ML estimates for known or invented materials.

When Sn3SrO3 (Amm2) is calculated with ML-r2SCAN, the predicted E_gap is 0.00 eV. We ran ML-r2SCAN on Sc2ZnN (Cmcm) and found that its shear modulus μ is 67 GPa. When the (22-1) surface of Mo3S7Br4 (C2/m) is calculated with ML-r2SCAN, the E_vac − E_VBM is 5.93 eV. When GaMg11Ra (P-3) is calculated with ML-r2SCAN, the plasma frequency is 3.86 eV. We ran ML-r2SCAN on the amorphous SiO2/HfO2 interface modified by an oxide layer of 50 at.% Ge and 50 at.% V on a cation basis (remark: a learned potential made the glass; this method failed a lab check; the HfO2 is largely crystalline) and found that its gate threshold voltage shift is -0.179 V. We ran ML-r2SCAN on ZnAu7Sr2 (P-4m2) and found that its plasma frequency is 4.65 eV. We ran ML-r2SCAN on KH3PO3F (P21/c) and found that its ε_inf is 2.13. We ran ML-HSE06 + SOC on In0.875Ga0.125As/CdS0.0625Se0.9375 on CdS0.5625Se0.4375(001) (remark: this method failed a lab check) and found that its conduction band lineup (CdS0.0625Se0.9375 measured from In0.875Ga0.125As) is 0.19 eV. We ran ML-r²SCAN+rVV10 on Hf (10-11)/TiB2 (10-11) (remark: this method failed a lab check) and found that its separation work is 4.47 J m⁻². We ran ML-HSE06 on the (11-20) ordered Ge0.125Si0.875 surface (R3m) (from the bulk band edges) and found that its E_vac − E_VBM is 5.19 eV. When W7Sb (Fm-3m) is calculated with ML-PBEsol + SOC, the electron-phonon resistivity at 300 K is 24.2 micro-ohm cm. When amorphous 63.9Y2O3–18WO3–18CaO (mol%) is calculated with ML-r²SCAN+rVV10 (remark: a learned potential made the glass), the per-atom formation energy is -3.58 eV atom⁻¹. When the B6O (0001)/PbI2 (0001) [4H polytype] heterojunction is calculated with ML-r²SCAN+rVV10 with HSE06 band edges, the valence band lineup (B6O measured from PbI2) is -1.03 eV. We ran ML-r²SCAN+rVV10 on amorphous Ge2Te81S17 (remark: a learned potential made the glass) and found that its density is 5.29 g/cm^3. When Ni2Na3F7 (I4/mmm) is calculated with ML-r²SCAN+U and HSE06, the low-frequency dielectric constant is 8.2. When the amorphous HfSiO4–crystalline ReInN2 interface, with 7 interfacial O atoms per nm² is calculated with ML-r2SCAN (remark: a learned potential made the glass), the unrelaxed W_sep is 2.01 J m⁻². We ran ML-r2SCAN on Pt3Ag13Cu6Cl21F16 (C2) (remark: without LO-TO splitting) and found that its highest phonon wavenumber at q = 0 (without LO–TO splitting) is 507 cm^-1. We ran ML-r2SCAN on CeMgGeBi5 (I4/mmm) and found that its K0 is 47.5 GPa. We ran ML-r2SCAN on amorphous Fe55Si45 oxide (remark: a learned potential made the glass) and found that its εs is 7.6. When P4/nmm BaHBr(001) on P-3m1 CaMg2As2(0001) is calculated with ML-r²SCAN+rVV10 with HSE06 band edges, the valence band lineup (BaHBr measured from CaMg2As2) is -2.74 eV. We ran ML-r2SCAN on ScF3 (Cmmm) and found that its hole effective mass mp* is 3.4 mₑ. When Pt3RbAs2 (C2/m) is calculated with ML-r2SCAN, the electron-phonon resistivity at 300 K is 71 micro-ohm cm. We ran ML-r2SCAN on Tm2Pd2Bi (P4/mbm) and found that its electron-phonon resistivity at 300 K is 31.1 micro-ohm cm. We ran ML-r2SCAN on amorphous Al51N25B24 (ρ = 2.553 g/cm³) (remark: a learned potential made the glass) and found that its εs is 13.7.